These notes report only estimates from a machine-learned model of what the named methods would give, not calculations or measurements. Some random noise has been added.

Our ML-predicted HSE06 estimate of the binding energy (neutral pair relative to its separate neutral parts, positive if bound) for rhombohedral LaAlO3 in which an empty Al lattice site has captured an interstitial Cu atom is 7.8 eV.
Note that the ML-predicted HSE06 neutral-state binding energy for C on the O sublattice and the Bi-on-La substitution in adjacent positions in the hexagonal La2O3 lattice is about 3.9 eV.
For a system consisting of cuprite Cu2O with an interstitial Ag atom sitting right next to Sb on the Cu sublattice (remark: all defects neutral), the ML-predicted HSE06 binding energy is 1.3 eV.
We report the ML-predicted HSE06 pairing energy (isolated neutral defects minus neutral pair, positive if bound) for one Cu atom in an interstitial position as a nearest neighbour of Re on the In sublattice in In0.5Ga0.5As, with In and Ga in alternate (001) planes (the real alloy is mostly random) as 0.6 eV.
For reference, the ML-predicted HSE06 pair binding strength (energy by which the neutral pair lies below its separate neutral constituents) for the H_i defect and a single P atom replacing O on neighbouring sites in rutile GeO2 is about 2.49 eV.
The ML-predicted HSE06 value of the pair binding energy (neutral charge states, negative if unbound) for the nearest-neighbour configuration of the Co interstitial and Ta on the Zn sublattice in ZnSe (F-43m) is 2.5 eV.
For a system consisting of the nearest-neighbour configuration of the Cl-on-C substitution and substitutional Ag on the Si site in 3C-SiC, the ML-predicted HSE06 neutral binding energy (referenced to the two isolated neutral defects, positive if pairing is favoured) is 4.1 eV.
In the ML-predicted HSE06 description of a single Ge atom replacing Hf and O at an interstitial site side by side in hafnon, HfSiO4, the binding energy (separated minus paired, all defects neutral) is 0.81 eV.
What does ML-predicted HSE06 give for the neutral-pair binding energy (positive when the pair is more stable than its separate neutral parts) of bulk 2H-MoS2 containing Cr substituting for Mo and Br at a site normally held by S as nearest neighbours? about 1.2 eV.
For a system consisting of the nearest-neighbour pair of an interstitial Li atom and S at a site normally held by O in ZnO, the ML-predicted HSE06 defect binding energy (pair and separate parts all uncharged, positive means bound) is -0.07 eV.
We report the ML-predicted HSE06 binding energy (neutral pair relative to its separate neutral parts, positive if bound) for interstitial S adjacent to an extra Cl atom between lattice sites in cubic BN as 2.77 eV.
In this work, the defect-defect binding energy for a pair of adjacent defects in SnO2 (P42/mnm) comprising an interstitial Ag atom and the Sn monovacancy (remark: all defects neutral) at the ML-predicted HSE06 level is about 8.0 eV.
The table lists the ML-predicted HSE06 binding energy (separated minus paired, all defects neutral) for the Mn_i defect directly beside O at an interstitial site in wurtzite GaN as about 3.06 eV.
Property: pair stabilization energy (energy saved by combining two neutral defects into a neutral complex); system: the As_O substitutional defect in the first coordination shell of a single vanadium interstitial in In2O3; ML-predicted HSE06 value: 1.7 eV.
Here the binding energy (separated minus paired, all defects neutral) for a complex of one W atom in an interstitial position and Bi at a site normally held by O at nearest-neighbour separation in monoclinic HfO2 is given by ML-predicted HSE06 as 2.4 eV.
Within the ML-predicted HSE06 approximation, the pair binding energy (energy of the isolated neutral defects minus that of the neutral pair) for the first-neighbour pair formed by the Ru-on-In substitution and an extra Au atom between lattice sites in zinc-blende InP takes the value 0.59 eV.
Method: ML-predicted HSE06; property: pair binding energy; structure: GaSb containing Cr at a site normally held by Ga and substitutional S on the Sb site as nearest neighbours (remark: all defects neutral); value: about 1.1 eV.
At the ML-predicted HSE06 level, the binding energy (cost of moving the two defects far apart, all species neutral) for a pair of adjacent defects in monolayer WS2 comprising Re occupying one W site and a single Mo adatom is about 1.9 eV.
